Output of a DFT surrogate for known or invented materials:

According to ML-DFT (r2SCAN), AlN(10-10) with a Hf2Ga3 overlayer has an interfacial energy of 2.06 J/m2.

According to ML-r2SCAN+U, orthorhombic cadmium mercury oxide Cd4Hg2O7 in Cmce, no. 64 has a mh* of 2.35 m_0.

At the ML-r2SCAN+rVV10 level, trigonal magnesium cadmium telluride Mg3Cd2Te2 in P-3m1, no. 164 shows a formation energy from the elements of -0.46 eV per atom.

At the ML-r2SCAN with hybrid band edges level, a 3C-SiC channel with an a-TlO1.09N0.27 dielectric (remark: a learned potential made the glass; this method failed a lab check) shows an electron tunneling barrier of 0.54 eV.

At the ML model of an optimally tuned hybrid with spin-orbit coupling level, tetragonal scandium zirconium tungsten oxide Sc2ZrWO8 in I-4, no. 82 shows an estimated energy band gap of 4.83 eV.

At the ML-HSE06 + SOC level, the AlxGa1−xAs (x = 0.6875)/GaAs1−xPx (x = 0.9375) heterojunction (substrate: AlP(001)) (remark: this method failed a lab check) shows a CBO (GaAs0.0625P0.9375 relative to Al0.6875Ga0.3125As) of 0.29 eV.

According to ML-r2SCAN+rVV10, without spin-orbit coupling, over all directions, C8H4O4Zn in P21/c has an effective mass of electrons of 6.7 m_0.

According to ML-r2SCAN+rVV10, two-layer 1T-NbTe2 (remark: this method failed a lab check) has a work of separation W_sep of 0.394 J/m2.

According to ML-r2SCAN+rVV10, ZrGe(110) (Pnma) on a Mg2Si(111) (Fm-3m) substrate (remark: this method failed a lab check) has a W_sep of 1.30 J/m2.

At the ML-r2SCAN with hybrid band edges level, a GaN channel with an a-Zn0.7Si0.3O0.95N0.24 dielectric (remark: a learned potential made the glass; this method failed a lab check) shows an electron tunneling barrier of 0.74 eV.

According to ML-r2SCAN+rVV10, amorphous Hf52Te26Zr22 oxide (remark: a learned potential made the glass) has a formation energy per atom of -3.01 eV per atom.

At the ML-r2SCAN+U level, tetragonal potassium plutonium tungsten oxide K2PuWO6 in I4/mmm, no. 139 shows an effective mass of electrons of 2.01 m_0.

At the ML-r2SCAN+rVV10 with HSE06 band edges level, a film of Ni3Sn4(001) (C2/m) on HfO2(001) (P42/nmc) (remark: this method failed a lab check) shows an electron barrier height of 1.74 eV.

According to ML-r2SCAN+rVV10 with HSE06 band edges, the Pt(111)/SnO2(110) (rutile type) interface has an electron barrier height of 0.34 eV.

At the ML model of the study of adsorption in HSE06+D4 (starting from r2SCAN's structures) level, the (010) surface of Fe6Ca5Ru in Cmmm shows a CH3 adsorption energy (HSE06+D4) of 0.13 eV.

At the ML-r2SCAN+rVV10 level, monoclinic RbSeI2Br in Cm, no. 8 shows an effective mass of electrons of 0.48 m_0.

At the ML-r2SCAN+rVV10 level, the tetragonal rubidium beryllium phosphide RbBe4P3 (001) surface in P4/mmm, no. 123 shows an ionization potential of 1.21 eV.

According to ML-r2SCAN on a learned potential's paths, Ra migration by the vacancy mechanism in Ra5As4O15 in P-3m1 (charge: 2, path: the easiest) has an E_mig of 1.17 eV.

According to ML-r2SCAN+rVV10, the TiSe2/1L ZrSe2 contact has an energy per unit area to separate the interface into unrelaxed slabs of 0.25 J/m2.

According to ML-r2SCAN+rVV10, triclinic Y4SbH3Br6 in P-1, no. 2 has a mh* of 1.35 m_0.

At the ML-DFT (r2SCAN) level, Rh2Ge on ZnO(000-1) shows an interfacial energy of 1.51 J/m2.

At the ML-HSE06 + SOC level, Cd0.375Mg0.625S0.25Se0.75/AlAs0.4375Sb0.5625 on GaAs(110) (remark: this method failed a lab check) shows a VBO (Cd0.375Mg0.625S0.25Se0.75 relative to AlAs0.4375Sb0.5625) of -1.85 eV.

According to ML-r2SCAN+rVV10, the tetragonal strontium indium aluminum telluride SrInAlTe4 (201) surface in P4/nbm, no. 125 has an ionization potential of 5.49 eV.

At the ML-DFT (r2SCAN) level, an amorphous SiO2/HfO2 gate stack with 75% Tb–25% Zr oxide dipole layer (remark: a learned potential made the glass; this method failed a lab check; the HfO2 is largely crystalline) shows a Vt shift of -0.332 V.

At the ML-DFT (r2SCAN) level, rhombohedral Ba2NBr in R-3m, no. 166 (temperature: 300) shows a Tr(κL)/3 of the isotopically pure material at 300 K (BTE, r2SCAN functional) of 1.58 W/m-K.

According to ML-r2SCAN with HSE06's shift, amorphous Si23Ge23Te54 (remark: a learned potential made the glass; this method failed a lab check) has an estimated Eg (Tauc) of 0.78 eV.

At the ML-hybrid DFT (HSE06) level, the orthorhombic CaYGa2AgSe6 (510) surface in Cmc21, no. 36 (from the bulk band edges) shows an ionization potential of 6.08 eV.

At the ML-DFT (r2SCAN) level, the Ru_Si + Si_Ru antisite pair in orthorhombic ruthenium monosilicide (RuSi) in Cmcm, no. 63 (charge: 0) shows a swap energy ΔE_swap for two nearby atoms of 3.23 eV.

According to ML-r2SCAN+rVV10, trigonal Mg3Ge2Te6 in P-31c, no. 163 has a bulk modulus of 34.4 GPa.

At the ML model of a dielectric-dependent hybrid + SOC level, KTa0.5Nb0.5O3/BaZrO3 on La0.5Y0.5Al0.5Sc0.5O3(001) (remark: this method failed a lab check) shows a VBO (KTa0.5Nb0.5O3 relative to BaZrO3) of 0.10 eV.

At the ML-DFT (r2SCAN) level, the orthorhombic Sr3Ga2Ge3Pd3O18 (001) surface in Pbca, no. 61 shows a surface energy γ of 1.20 J/m2.

At the ML-DFT (r2SCAN) level, an amorphous SiO2/HfO2 gate stack with 50% Be–50% Nb oxide dipole layer (remark: a learned potential made the glass; this method failed a lab check; the HfO2 is largely crystalline) shows a Vt shift of -0.029 V.